Estimated by a model fitted to DFT

We ran surrogate r2SCAN+rVV10 on a cubic PbSe (111)/cubic PbF<sub>2</sub> (111) stack and found that its interface separation energy is 0.34 J/m2. When Im-3m Fe(110) on Pnma Ca2SiO4(100) is calculated with surrogate r2SCAN+rVV10 (remark: this method failed a lab check: work of separation), the interface separation energy is 0.68 J/m2.